Estimated by a model fitted to DFT

Compound & Functional & Remark & Work of separation [J/m²] \\
\hline
Imma BaAg$_{2}$(011)/F$\bar{4}$3m cadmium telluride (110) interface & ML-predicted r2SCAN+rVV10 & this method failed a lab check: work of separation & 0.9 \\
Pnma Cr3C2(101) on Pnma NiGe(101) & ML-predicted r2SCAN+rVV10 & - & 3.5 \\
Fm-3m Rh(111) on Pm-3m Ti3AlN(110) & ML-predicted r2SCAN+rVV10 & - & 5.7 \\
R$\bar{3}$c indium fluoride (10$\bar{1}$4)/F$\bar{4}$3m copper(I) chloride (110) interface & ML-predicted r2SCAN+rVV10 & - & 0.7 \\
Im$\bar{3}$m sodium(110)/Pm$\bar{3}$m ScPt(110) interface & ML-predicted r2SCAN+rVV10 & - & 1.1 \\
Fm-3m Au(111) on I4/mmm Pr2O2Te(103) & ML-predicted r2SCAN+rVV10 & this method failed a lab check: work of separation & 1.1 \\
Pm-3m RbCaF3(100) on F-43m GaSb(110) & ML-predicted r2SCAN+rVV10 & - & 0.3 \\
Fm$\bar{3}$m magnesium stannide (110)/R$\bar{3}$m NaErS$_{2}$(10$\bar{1}$4) interface & ML-predicted r2SCAN+rVV10 & - & 0.6 \\
P2/c Lu$_{2}$WO$_{6}$(101)/Pnma calcium titanate (001) interface & ML-predicted r2SCAN+rVV10 & - & 1.8 \\
Pa-3 PdSb2(110) on P-6m2 MoP(10-10) & ML-predicted r2SCAN+rVV10 & - & 1.7 \\
P6/mmm ThNi$_{2}$(0001)/F$\bar{4}$3m boron nitride (110) interface & ML-predicted r2SCAN+rVV10 & this method failed a lab check: work of separation & 1.9 \\
F$\bar{4}$3m gallium arsenide (100)/Pnma lanthanum scandate (001) interface & ML-predicted r2SCAN+rVV10 & - & 1.1 \\